Machine-learning estimates, not calculations

* hexagonal Er (0001)/rhombohedral MoS2 (0001): surrogate r2SCAN+rVV10 (remark: this method failed a lab check: work of separation) work of separation 2 J m-2